1. BaB4Se7 (Pmn2_1): ML-HSE06 hybrid DFT estimated band gap 3.1 eV
2. rhombohedral Al2O3 (0001) grown on Rb2S (111): ML-r2SCAN+rVV10 (remark: this method failed a lab check) work of separation 1.3 J/m²
3. Zn5In2Te8 (1 2 -3) (P2): ML-r2SCAN+rVV10 surface energy 0.5 J/m²
4. Cd2TeSe (I-42d), substitutional Sb on the Te site, growth conditions giving the lowest defect formation energy: ML-r2SCAN+rVV10 with HSE06 band edges (remark: further charges may be stable) formation energy with Fermi level in mid gap 0.9 eV
5. Li5YS4 (Cmcm), temperature: 300: ML-r2SCAN meta-GGA mean lattice thermal conductivity with one isotope of each element at 300 K by the Boltzmann equation in r2SCAN 3 W/(m K)
6. KNdTe2 (10-14)/GaAs (110) junction: ML-r2SCAN+rVV10 with HSE06 band edges (remark: 4f levels left out) valence offset (film less substrate) -0.2 eV
7. amorphous P45S32Te23: ML-r2SCAN+rVV10 (remark: a learned potential made the glass) Young's modulus 18 GPa
8. IrGe2 (C2/m): ML-DFT-LDA bulk modulus 169 GPa